Estimated by a model fitted to DFT

formula  symmetry  case  theory  migration barrier [eV]
cubic C  Fd-3m  diffusion of C-site I via C vacancies, diamond-cubic, +1 charge state  estimated DFT (r2SCAN)  10.59
cubic SiC  F-43m  diffusion of C-site O via C vacancies, 3C, +1 charge state  ML-hybrid DFT (HSE06)  4.6
hexagonal BeO  P63mc  interstitial Pt (Pt(i)) diffusion, wurtzite, +2 charge state  estimated hybrid DFT (HSE06)  1.77
ZnSe  -  interstitial Sb (Sb(i)) diffusion, +1 charge state  ML-predicted DFT (r2SCAN)  0.64